- Bi4GeSe4 (space group P-3m1): ML-HSE06 estimated band gap 0.05 eV
- Rb3Na4Mn2VSe8 (space group P21/m): ML-HSE06 estimated band gap 1.71 eV
- RbAgCrBr6 (space group P312): ML-HSE06 estimated band gap 0.08 eV
- KInPdF6 (space group P312): ML-HSE06 estimated band gap 4.50 eV